Neural-network predictions for known or invented materials (not calculations).

crystal & method & remark & predicted band gap excluding tail states [eV] \\
\hline
amorphous Se$_{58}$Si$_{34}$Sb$_{8}$ & ML-DFT-HSE06 & a learned potential made the glass & 2.54 \\